Within ML-r2SCAN+rVV10, Ba₃La₁₂P₃Pd₆Se₇ in R3m is found to have an ωp of 1.71 eV. An isolated Ni solute atom in cadmium in I4/mmm was studied in ML-r²SCAN, where its solution enthalpy referenced to the pure solute element equals 0.94 eV. Within ML-r²SCAN, the interchange of one Sc atom and one Sr atom in Sr₂Co₂ScN₃ in Pmmm (charge: 0) is found to have a swap energy ΔE_swap for two nearby atoms of 2.29 eV. Within ML-r²SCAN, magnesium hydroxybromide in C2/m is found to have an electron effective mass m* of 0.34 m₀. Within ML-r²SCAN, a-Si₈₈N₁₂ (ρ = 2.375 g/cm³) (remark: a learned potential made the glass) is found to have a static relative permittivity εr of 16.7. Within ML-r²SCAN, BeGeN₂ (1 1 0) in Pna2₁ (from the bulk band edges) is found to have an ionization potential of 6.55 eV. Within ML-r2SCAN+rVV10, a Tl (101̄0) contact to 1L-GaS is found to have a rigid work of separation of 0.29 J/m^2. Within ML-r²SCAN, K₄PuF₁₀ in C2/m is found to have an electron effective mass m* of 29 m₀. Within ML-r2SCAN+rVV10 with HSE06 band edges, an In (101) contact to 1L-MoS₂ (remark: this method failed a lab check) is found to have an electron barrier height of 0.24 eV. Within ML-r2SCAN with HSE06 band edges, ScGa on AlN(000-1) (remark: this method failed a lab check) is found to have an electron barrier height of 2.05 eV. Within ML-r²SCAN, AgNpTe₂ (0 1 1) in P2₁/c is found to have a surface energy per unit area of 0.36 J/m^2. Within ML-r²SCAN, Cs and K on each other's sites in Cs2KGa3F12 in R-3m (charge: 0) is found to have a swap energy ΔE_swap for two nearby atoms of 0.94 eV. Within ML-r²SCAN, La₂Rh₄AlSi₃ in P4̄m2 is found to have an E_f of -1.06 eV atom⁻¹. Sr3WO6 in P21/c was studied in ML-r²SCAN, where its estimated band gap equals 3.52 eV. The interchange of one Mn atom and one Sc atom in ScMnP in Pnma (charge: 0) was studied in ML-r²SCAN, where its swap energy ΔE_swap for two nearby atoms equals 2.31 eV. Within ML-r2SCAN+rVV10 with HSE06 band edges, P3121 Se(10-10) on Fd-3m MgRh2O4(110), fit 2 is found to have a band offset VBM(film) − VBM(substrate) of 0.64 eV. Within ML-r²SCAN, NiRh₅ in Cmmm is found to have an ωp of 5.76 eV. Within ML-GGA-PBEsol, NaCaHgGaS₄ (0 1 0) in Pc is found to have an ionization potential of 5.68 eV. Sr₃Mg₃BeH₃N₅O₉ in I222 was studied in ML-r2SCAN+rVV10, where its E_f equals -1.95 eV atom⁻¹. Ta4Si in C2/m was studied in ML-r²SCAN, where its compression modulus equals 212 GPa. SrIrN₃ in C2/m (absolute temperature 300 K) was studied in ML-r²SCAN, where its κ_lat without phonon-isotope scattering equals 2.93 W/m-K. a Ni₂Si (100) contact on MgGeP₂ (100) was studied in ML-r2SCAN+rVV10 with HSE06 band edges (remark: this method failed a lab check), where its electron barrier height equals 1.22 eV. the β-Ga₂O₃ (2̄01)/Zr₃In interface was studied in ML-r2SCAN with HSE06 band edges (remark: this method failed a lab check), where its electron barrier height equals -0.30 eV. VNi5Pt2 in Pbam was studied in ML-r²SCAN, where its ωp equals 3.40 eV. Within ML-r2SCAN+rVV10, TaSnSe₆ in Pm is found to have an estimated band gap of 0.00 eV. Within ML-r²SCAN, La₃BiH₄ in P4/mmm is found to have an E_f of -0.80 eV atom⁻¹. ZrVSi on Si(001) was studied in ML-r2SCAN with HSE06 band edges (remark: this method failed a lab check), where its electron barrier height equals 0.30 eV. a Mo (100) contact to 1L-HfS₂ was studied in ML-r2SCAN+rVV10, where its rigid work of separation equals 2.70 J/m^2. A missing oxygen atom in ordered Zr₀.₇₅Ti₀.₂₅O₂ in Pmma was studied in ML-r2SCAN with HSE06 band edges (remark: further charges may be stable), where its acceptor ionization energy (-/0) equals 4.00 eV. A palladium-on-sulfur substitution in wurtz-stannite Ag₂ZnSiS₄ was studied in ML-r2SCAN with HSE06 band edges (remark: further charges may be stable), where its acceptor ionization energy (-/0) equals 1.53 eV. Ge₄HfTe₄ in I4̄2m was studied in ML-r²SCAN, where its ε_inf equals 19.7. a film of BAs (110) on CaO₂ (001) was studied in ML-r2SCAN+rVV10 with HSE06 band edges, where its band offset VBM(film) − VBM(substrate) equals 1.09 eV.